Estimated by a model fitted to DFT

crystal	functional	remark	result
perovskite Ti₃AlC(110) on rhombohedral Ba₃W₂O₉(011̄2)	estimated r2SCAN+rVV10	this method failed a lab check: work of separation	ideal work of separation (W_sep) 1.98 J m-2
CsCl-type LiTl(110) on cubic ScF₃(110)	estimated r2SCAN+rVV10	this method failed a lab check: work of separation	ideal work of separation (W_sep) 0.79 J m-2
Im-3m Nb(100) on Fm-3m Rb2SnCl6(100)	estimated r2SCAN+rVV10	this method failed a lab check: work of separation	ideal work of separation (W_sep) 0.56 J m-2
hexagonal Nb₅N₆(101̄0) on orthorhombic Ba₂ZnBi₂(010)	estimated r2SCAN+rVV10	this method failed a lab check: work of separation	ideal work of separation (W_sep) 1.73 J m-2
cubic SrO(100) on rhombohedral NaLuS₂(101̄4)	estimated r2SCAN+rVV10	-	ideal work of separation (W_sep) 0.61 J m-2
CsCl-type NdCd(100) on orthorhombic Gd₃NbO₇(010)	estimated r2SCAN+rVV10	this method failed a lab check: work of separation	ideal work of separation (W_sep) 1.83 J m-2
cubic Ge(110) on tetragonal CuInS₂(101)	estimated r2SCAN+rVV10	-	ideal work of separation (W_sep) 1.25 J m-2
Cmcm NiB(111) on P4/mmm CoPt(100)	estimated r2SCAN+rVV10	-	ideal work of separation (W_sep) 4.6 J m-2
P6/mmm TaB2(0001) on P6/mmm ZrB2(10-11)	estimated r2SCAN+rVV10	-	ideal work of separation (W_sep) 4.64 J m-2
Fm-3m Co(100) on R-3 Mo3Te4(11-20)	estimated r2SCAN+rVV10	-	ideal work of separation (W_sep) 1.59 J m-2
Ba(110) deposited on Hf-ended HfB₂(0001)	estimated r2SCAN+rVV10	this method has passed no lab check, and failed one on pairs that react	separation work 1.8 J m-2
rhombohedral CaPdF₆(011̄2) on monoclinic NiPS₃(001)	estimated r2SCAN+rVV10	-	ideal work of separation (W_sep) 0.32 J m-2
AuCu3-type TmIn₃(110) on cubic YMg(100)	estimated r2SCAN+rVV10	-	ideal work of separation (W_sep) 2.31 J m-2
hexagonal Sr(101̄1) on fergusonite GdNbO₄(221̄)	estimated r2SCAN+rVV10	this method failed a lab check: work of separation	ideal work of separation (W_sep) 1.61 J m-2
I4/mcm Nb5Ge3(101) on Im-3m Na(110)	estimated r2SCAN+rVV10	-	ideal work of separation (W_sep) 1.3 J m-2
hexagonal Nb₄AlC₃(0001) on cubic VH₂(111)	estimated r2SCAN+rVV10	-	ideal work of separation (W_sep) 3.74 J m-2